ML estimates.

[ML-DFT (r2SCAN)] Pd₃PtNi₃Ge (space group R3): imaginary dielectric function ε_2 (interband only) at 0.5 eV = 113
[ML-DFT (r2SCAN)] BaSrY₃Sn₄ (space group P2₁/c): imaginary dielectric function ε_2 (interband only) at 0.5 eV = 20.9